Properties predicted by machine learning for possibly hypothetical materials (not simulated directly).

La3Y3Ga2S3N [No. 12] / ML-r2SCAN+rVV10 / resistivity times mean free path along best axis 26 ×10⁻¹⁶ Ω m²
Mg-Ga compound Mg2Ga5 [No. 143] / ML-DFT-r2SCAN / resistivity times mean free path along best axis 13 ×10⁻¹⁶ Ω m²
lanthanum copper gallium selenide (La6Cu2GaSe3) [No. 12] / ML-r2SCAN+rVV10 / resistivity times mean free path along best axis 28 ×10⁻¹⁶ Ω m²
Ag7Ge4Zn [No. 164] / ML-DFT-r2SCAN / resistivity times mean free path along best axis 10 ×10⁻¹⁶ Ω m²
YSc7Ga4Si12 [Imm2] / ML-DFT-r2SCAN / resistivity times mean free path along best axis 15 ×10⁻¹⁶ Ω m²
ordered SbTe0.5S0.5Ru2 [No. 187] / ML-DFT-r2SCAN / resistivity times mean free path along best axis 16 ×10⁻¹⁶ Ω m²
BaScIn2 [P4/mmm] / ML-DFT-r2SCAN / resistivity times mean free path along best axis 15 ×10⁻¹⁶ Ω m²
Ta4PSe5 [C2/m] / ML-DFT-r2SCAN / resistivity times mean free path along best axis 17 ×10⁻¹⁶ Ω m²